Estimated by a model fitted to DFT

cubic NiSi2(111)/rhombohedral NaScO2(0001); estimated r²SCAN+rVV10 (remark: this method failed a lab check: work of separation); work of separation 0.56 J/m²